Neural-network predictions for possibly hypothetical materials (not calculations).

[ML-r2SCAN meta-GGA] Ga5Ge9SbAs4 (Imm2): electronic contribution to the dielectric constant from r2SCAN = 15.1
[ML-r2SCAN meta-GGA] ordered Cd0.8Zn0.2Se (I-4): electronic part of the relative permittivity (εel) = 6.55
[ML-HSE06 hybrid DFT] C18H12O14Yb2 (P-1): electronic part of the relative permittivity (εel) = 2.80
[ML-HSE06 hybrid DFT] thiospinel ZnCo2S4: electronic part of the relative permittivity (εel) = 9.7
[ML-r2SCAN meta-GGA] Y2GaBO6 (P21/c): electronic part of the relative permittivity (εel) = 3.95
[ML-r2SCAN and r2SCAN+rVV10] CaAu2S2 (I41/amd): electronic part of the relative permittivity (εel) = 7.22
[ML-r2SCAN meta-GGA] LiLaO2 (P4/mmm): electronic part of the relative permittivity (εel) = 4.47
[ML-HSE06 hybrid DFT] HfPIr2SF7 (Cmme): electronic part of the relative permittivity (εel) = 4.16